Machine-learning estimates:

[ML-r²SCAN] Ca3Cu2Au16O in R-3: ħω_p = 4.00 eV
[ML-r²SCAN] La₃Sc₃ZnSi₆Pt in P6̄m2: ħω_p = 2.45 eV
[ML-r²SCAN] SrTa2Cu in R-3m: ħω_p = 3.81 eV
[ML-r²SCAN] CuAu₆Pd₂ intermetallic in P4₂/mnm: ħω_p = 6.34 eV
[ML-r²SCAN] Sr₂LaSi₅Sn₃ in Cmcm: ħω_p = 3.68 eV
[ML-r²SCAN] Ti₃Cu₂TeRh₅ in I4mm: ħω_p = 2.85 eV
[ML-r²SCAN] V₆PdMg intermetallic in Pm3̄: ħω_p = 2.13 eV
[ML-r²SCAN] Ca₂Mg₄Ge₃O₃ in P2/m: ħω_p = 3.41 eV